Approximate values from a learned model for possibly hypothetical materials (not calculations)

We ran ML-r2SCAN+U on AlTaW2O8 (space group P2/c) and found that its valence-band hole effective mass is 6 m_e.
When MgAs2O4 (space group C2/m) is calculated with ML-DFT (r2SCAN), the valence-band hole effective mass is 1.7 m_e.
We ran ML-r2SCAN+U on Mn2ZrF8 (space group C2/m) and found that its valence-band hole effective mass is 17 m_e.
When B2FeCrO6 (space group P212121) is calculated with ML-r2SCAN+U, the valence-band hole effective mass is 6 m_e.
When C10H20O4 (space group P-1) is calculated with ML-r2SCAN+rVV10, the valence-band hole effective mass is 8 m_e.
When Mn2TlO5 (space group C2/c) is calculated with ML-hybrid DFT (HSE06), the valence-band hole effective mass is 1.9 m_e.
When Li3GaAs2 (space group Ibam) is calculated with ML-r2SCAN+rVV10, the valence-band hole effective mass is 0.5 m_e.
We ran ML-r2SCAN+rVV10 on Tl2CaO2 (space group R-3m) and found that its valence-band hole effective mass is 0.8 m_e.
We ran ML-r2SCAN+rVV10 on HfTh3S8 (space group R-3m) and found that its valence-band hole effective mass is 1.2 m_e.
We ran ML-r2SCAN+rVV10 on C4H6N8O8 (space group P21) and found that its valence-band hole effective mass is 11 m_e.
We ran ML-r2SCAN+rVV10 on Rb2Cd2PSb (space group P4mm) and found that its valence-band hole effective mass is 0.5 m_e.
When CsSbSe2 (space group P21/c) is calculated with ML-DFT (r2SCAN), the valence-band hole effective mass is 1.7 m_e.
When YbInTeO6 (space group P312) is calculated with ML-DFT (r2SCAN), the valence-band hole effective mass is 6 m_e.
We ran ML-DFT (r2SCAN) on Fr2KRuBr6 (space group Fm-3m) and found that its valence-band hole effective mass is 9 m_e.
We ran ML-DFT (r2SCAN) on CsPaPuO6 (space group Imma) and found that its valence-band hole effective mass is 8 m_e.
We ran ML-r2SCAN+rVV10 on C6H8F2N4 (space group C2/c) and found that its valence-band hole effective mass is 5 m_e.
When potassium metaphosphate (space group R3m) is calculated with ML-DFT (r2SCAN), the valence-band hole effective mass is 3 m_e.
When Na2BaThTe4 (space group P2/m) is calculated with ML-r2SCAN+rVV10, the valence-band hole effective mass is 1.0 m_e.
We ran ML-r2SCAN+rVV10 on TiBr3Cl (space group Cc) and found that its valence-band hole effective mass is 4 m_e.
We ran ML-hybrid DFT (HSE06) on BiThS4 (space group C2/c) and found that its valence-band hole effective mass is 1.0 m_e.
We ran ML-DFT (r2SCAN) on CaSn2N2 (space group R-3m) and found that its valence-band hole effective mass is 0.6 m_e.
When ZnSbO2At (space group Cmcm) is calculated with ML-DFT (r2SCAN), the valence-band hole effective mass is 0.7 m_e.
We ran ML-DFT (r2SCAN) on Na5LaW4O16 (space group I41/a) and found that its valence-band hole effective mass is 14 m_e.
We ran ML-DFT (r2SCAN) on CsGaP2 (space group P212121) and found that its valence-band hole effective mass is 1.4 m_e.
We ran ML-DFT (r2SCAN) on AuSbO4 (space group C2/c) and found that its valence-band hole effective mass is 3 m_e.
We ran ML-r2SCAN+rVV10 on Li3ZrCl7 (space group Cm) and found that its valence-band hole effective mass is 3.1 m_e.
We ran ML-r2SCAN+rVV10 on CaSn3F12 (space group Cm) and found that its valence-band hole effective mass is 3 m_e.
We ran ML-r2SCAN+rVV10 on H2Pd3Pb3ClO6F (space group P1) and found that its valence-band hole effective mass is 2.0 m_e.
We ran ML-DFT (r2SCAN) on Sn3Te2Se (space group Pnma) and found that its valence-band hole effective mass is 0.28 m_e.
We ran ML-DFT (r2SCAN) on CuAl3O6 (space group Pna21) and found that its valence-band hole effective mass is 6 m_e.
When C11H8BrN5O7 (space group P-1) is calculated with ML-r2SCAN+rVV10, the valence-band hole effective mass is 8 m_e.
We ran ML-r2SCAN+rVV10 on PuOBr2 (space group Immm) and found that its valence-band hole effective mass is 1.7 m_e.